Machine-learning estimates, not calculations

Calculations on F on O's site next to Fe on Si's site in low quartz (SiO2) with ML-HSE06 yield a complex binding energy, F_O(-1) + Fe_Si(-1) → F_O–Fe_Si(-2) of -0.28 eV.